Estimates for ideal, clean interfaces

With surrogate r2SCAN+rVV10, we obtain for the cubic Ir(110)/cubic Ge(111) interface (remark: this method failed a lab check: work of separation) a work of separation of 3.64 J m-2.
Calculations on Pnma CaSnO3(100) on P42/mnm TiO2(101) with surrogate r2SCAN+rVV10 yield a work of separation of 1.24 J m-2.
With surrogate r2SCAN+rVV10, we obtain for Fm-3m Ag(110) on R-3m MoB2(10-11) a work of separation of 2.46 J m-2.
Calculations on the tetragonal TiGa$_{3}$(101)/tetragonal WSi$_{2}$(110) interface with surrogate r2SCAN+rVV10 yield a work of separation of 3.18 J m-2.
With surrogate r2SCAN+rVV10, we obtain for the β-Mn-type Mo$_{3}$Al$_{2}$C(110)/rhombohedral BaTiO$_{3}$(11$\bar{2}$0) interface (remark: this method failed a lab check: work of separation) a work of separation of 1.84 J m-2.
Calculations on the hexagonal Ru$_{2}$B$_{3}$(10$\bar{1}$0)/MAX-phase V$_{2}$GaC(10$\bar{1}$0) interface with surrogate r2SCAN+rVV10 yield a work of separation of 3.4 J m-2.
Calculations on the trigonal Ta$_{2}$C(01$\bar{1}$1)/orthorhombic GeS(100) interface with surrogate r2SCAN+rVV10 (remark: this method failed a lab check: work of separation) yield a work of separation of 1.63 J m-2.
Calculations on Fm-3m Ni(110) on Cmcm Hf3AlN(001) with surrogate r2SCAN+rVV10 yield a work of separation of 4.48 J m-2.
With surrogate r2SCAN+rVV10, we obtain for the ReO3-type UO$_{3}$(100)/cubic GaAs(100) interface a work of separation of 1 J m-2.
With surrogate r2SCAN+rVV10, we obtain for the cubic TiIr$_{3}$(111)/monoclinic Te$_{2}$O$_{5}$(001) interface (remark: this method failed a lab check: work of separation) a work of separation of 1.76 J m-2.
Calculations on the MgCu2-type ZrW$_{2}$(100)/tetragonal WO$_{3}$(001) interface with surrogate r2SCAN+rVV10 (remark: this method failed a lab check: work of separation) yield a work of separation of 3.2 J m-2.
Calculations on the full-Heusler Co$_{2}$MnGe(111)/hexagonal Dy(0001) interface with surrogate r2SCAN+rVV10 yield a work of separation of 3.72 J m-2.
Calculations on the trigonal Ag$_{2}$F(10$\bar{1}$0)/stannite-type Cu$_{2}$CdGeTe$_{4}$(110) interface with surrogate r2SCAN+rVV10 (remark: this method failed a lab check: work of separation) yield a work of separation of 0.97 J m-2.
With surrogate r2SCAN+rVV10, we obtain for the hexagonal Hf(10$\bar{1}$1)/tetragonal MoO$_{2}$(101) interface a work of separation of 4.17 J m-2.
With surrogate r2SCAN+rVV10, we obtain for I-4 Ni3P(110) on Pm-3m AuZn(110) a work of separation of 2.4 J m-2.
Calculations on the cubic NiMnSb(100)/rhombohedral double perovskite Ba$_{2}$BiSbO$_{6}$(01$\bar{1}$2) interface with surrogate r2SCAN+rVV10 (remark: this method failed a lab check: work of separation) yield a work of separation of 1.53 J m-2.